Surrogate-model predictions

* C [Fd-3m], vanadium on a lattice site neighboring Al on a lattice site: surrogate HSE06 (remark: shallow levels aren't counted) transition level above valence band (-1/-2) 4.97 eV
* zinc-blende InP, Ni at an interstitial site with a single Cl atom replacing P as its nearest neighbour: ML-HSE06 charge-conserving binding energy for Cl_P(+2) + Ni_i(0) → Cl_P–Ni_i(+2) 0.13 eV
* 4H-SiC, Br on Si's site next to Se on Si's site: ML-predicted HSE06 (remark: shallow levels aren't counted) +1/0 thermodynamic level (from VBM) 2.29 eV
* bixbyite In2O3, single Y atom replacing In in the first coordination shell of H at an interstitial site: surrogate HSE06 binding energy (positive if they attract) (Y_In(0) + H_i(+1) → Y_In–H_i(+1)) 0.1 eV